- Pt5Au4 (I4/mmm), (112) surface: an ML model of the study of adsorption in HSE06+D4 (starting from r2SCAN's structures) ΔE_O* (HSE06+D4) 1.45 eV
- Zn6La3KSi4 (P-62m, No. 189), (0001) slab: ML-RPBE ΔE_S (RPBE) -2.06 eV
- TcRb2At4Br2 (I4/mmm, No. 139), (101) slab: an ML model of the study of adsorption in HSE06+D4 (starting from r2SCAN+rVV10's structures) E_ads of CO (HSE06+D4) -0.32 eV
- Pd2Hf (P6/mmm, No. 191), (10-11) slab: an ML model of the study of adsorption in HSE06 (starting from r2SCAN's structures) HSE06 adsorption energy of H -0.64 eV
- iron(III) vanadate (FeVO4) (P-1, No. 2), (01-1) slab: an ML model of the study of adsorption in HSE06 (starting from r2SCAN's structures) HSE06 adsorption energy of H -0.86 eV
- ScNi3Si2 (P6/mmm), (10-11) surface: an ML model of the study of adsorption in HSE06 (starting from r2SCAN's structures) E_ads of OH (HSE06) -1.29 eV
- gallium monophosphide (GaP) (F-43m, No. 216), (110) slab: an ML model of the study of adsorption in HSE06 (starting from r2SCAN's structures) HSE06 adsorption energy of F 0.01 eV
- scheelite-type potassium tetraoxoruthenate(VII), (001) slab: ML-RPBE ΔE_N (RPBE) 2.58 eV
- Y3BeBS7 (P63), (20-21) surface: an ML model of the study of adsorption in HSE06+D4 (starting from r2SCAN+rVV10's structures) E_ads of CO (HSE06+D4) -0.81 eV
- HoGa4Si8 (I4/mmm), (100) surface: ML-RPBE ΔE_N (RPBE) -0.60 eV
- Be4PaN4 (P4/nbm), (212) surface: ML-RPBE ΔE_O (RPBE) -1.93 eV
- NiLi3As2 (P1), (001) surface: ML-r2SCAN ΔE_O* (r2SCAN) -0.06 eV
- PdZnCuO4 (P21/c, No. 14), (010) slab: an ML model of the study of adsorption in HSE06+D4 (starting from r2SCAN's structures) E_ads of OH (HSE06+D4) 0.80 eV
- Cr7Te8 (C2/m, No. 12), (110) slab: ML-RPBE ΔE_H (RPBE) 0.32 eV
- Hg2ZrCo (Fm-3m), (110) surface: an ML model of the study of adsorption in HSE06 (starting from r2SCAN+rVV10's structures) HSE06 adsorption energy of S -2.36 eV
- In2Sr3P4 (Pnnm, No. 58), (110) slab: an ML model of the study of adsorption in HSE06+D4 (starting from r2SCAN's structures) E_ads of CO (HSE06+D4) -0.52 eV